# Predictions of a model fitted to DFT for materials that may not exist (not first-principles results)

## 45TeO<sub>2</sub>–35SiO<sub>2</sub>–20ZnO glass (mol%)
ML-r²SCAN results
remark: a learned potential made the glass
DC dielectric constant: 11.2